Rough figures, taken from calculations and perturbed at random

HfSiO₄ (I4₁/amd), defect pair of substitutional B on the Si site and an O monovacancy by approximate HSE06 => (+1/0) level relative to the valence band maximum 5.29 eV
α-quartz SiO2 (P3221), Ge on Si's site next to interstitial O by approximate HSE06 => (+2/+1) level relative to the valence band maximum 0.88 eV
monoclinic HfO₂, O monovacancy by approximate HSE06 => (-1/-2) level relative to the valence band maximum 4.84 eV
baddeleyite (ZrO₂), defect pair of substitutional Mg on the Zr site and substitutional Nb on the Zr site by approximate HSE06 (remark: the host may rearrange around Mg_Zr–Nb_Zr(+1)) => (+1/-1) level relative to the valence band maximum 0.94 eV
Si, defect pair of substitutional Zn and substitutional Zn by approximate HSE06 => (0/-1) level relative to the valence band maximum -0.14 eV
GaAs, defect pair of substitutional B on the Ga site and a H interstitial by approximate HSE06 => (+1/0) level relative to the valence band maximum 0.53 eV
AlN, defect pair of substitutional Si on the Al site and a N monovacancy by approximate HSE06 (remark: Si_Al–v_N(-4) may not be converged) => (-3/-4) level relative to the valence band maximum 5.36 eV
alpha-Al₂O₃, defect pair of substitutional Ge on the Al site and substitutional Zr on the Al site by approximate HSE06 (remark: some electrons of Ge_Al–Zr_Al(-3) may be the host's own; some electrons of Ge_Al–Zr_Al(-4) may be the host's own; Ge_Al–Zr_Al(-4) may not be converged; the host may rearrange around Ge_Al–Zr_Al(-4)) => (-3/-4) level relative to the valence band maximum 8.48 eV
InGaZnO₄ (P2/m), Zn monovacancy, an ordered alloy by approximate HSE06 (remark: the host may rearrange around v_Zn(+1); a lower state of v_Zn(+1) may be missing) => (+1/-2) level relative to the valence band maximum 1.23 eV
beta-Ga2O3 (C2/m), Mg on Ga's site next to a vacancy of Ga by approximate HSE06 (remark: Mg_Ga–v_Ga(-3) may not be converged; Mg_Ga–v_Ga(-4) may not be converged; Mg_Ga–v_Ga can rearrange into a lower defect) => (-3/-4) level relative to the valence band maximum 2.3 eV
ordered Hf₀.₅Zr₀.₅O₂ (Pc), defect pair of substitutional W on the Hf site and a Zr monovacancy, an ordered alloy by approximate HSE06 (remark: some electrons of W_Hf–v_Zr(-7) may be the host's own; W_Hf–v_Zr(-7) may not be converged; a level of W_Hf–v_Zr may be missing) => (-4/-7) level relative to the valence band maximum 5.34 eV
rhombohedral LaAlO₃, defect pair of substitutional Ca on the La site and substitutional Sr on the La site by approximate HSE06 => (+1/0) level relative to the valence band maximum 0.26 eV
ZrSiO4 (I41/amd), P on Si's site next to interstitial H by approximate HSE06 => (0/-2) level relative to the valence band maximum 5.97 eV
c-In₂O₃, defect pair of substitutional Si on the In site and substitutional Si on the In site by approximate HSE06 => (+3/+2) level relative to the valence band maximum 0.72 eV
Cu2O (Pn-3m), Mg on Cu's site next to interstitial H by approximate HSE06 (remark: the host may rearrange around Mg_Cu–H_i(+1); the host may rearrange around Mg_Cu–H_i(0)) => (+1/0) level relative to the valence band maximum 0.03 eV
MgO, defect pair of substitutional F on the O site and substitutional Sc on the Mg site by approximate HSE06 => (+2/+1) level relative to the valence band maximum 5.34 eV
cubic Sc₂O₃ (Ia3̄), defect pair of substitutional F on the O site and a H interstitial by approximate HSE06 => (-1/-2) level relative to the valence band maximum 5.51 eV
hexagonal La₂O₃, defect pair of substitutional N on the O site and substitutional Sr on the La site by approximate HSE06 (remark: the host may rearrange around N_O–Sr_La(+2); the host may rearrange around N_O–Sr_La(+1)) => (+2/+1) level relative to the valence band maximum 2.17 eV
GaN, defect pair of substitutional P on the N site and a Ga monovacancy by approximate HSE06 (remark: P_N–v_Ga can rearrange into a lower defect) => (-2/-3) level relative to the valence band maximum 2.44 eV
Ge, defect pair of a monovacancy and a Li interstitial by approximate HSE06 (remark: the atom fills the vacancy) => (0/-1) level relative to the valence band maximum 0.31 eV
sinoite (Si₂N₂O), Si monovacancy by approximate HSE06 (remark: the host may rearrange around v_Si(-2); v_Si can rearrange into a lower defect) => (0/-2) level relative to the valence band maximum 2.61 eV
2H-WSe2 (P63/mmc), O on Se's site next to P on Se's site by approximate HSE06 (remark: at or just beyond a band edge in HSE06) => (+1/0) level relative to the valence band maximum 0.22 eV
diamond (C), defect pair of substitutional As and substitutional As by approximate HSE06 (remark: As_C–As_C(0) has rearranged away from the named sites; the host may rearrange around As_C–As_C(0); As_C–As_C(0) may not be converged; As_C–As_C(-1) has rearranged away from the named sites; the host may rearrange around As_C–As_C(-1); As_C–As_C(-1) may not be converged) => (0/-1) level relative to the valence band maximum 4.42 eV
4H-SiC, defect pair of Si on the C site and a F interstitial by approximate HSE06 => (+3/+1) level relative to the valence band maximum 0.45 eV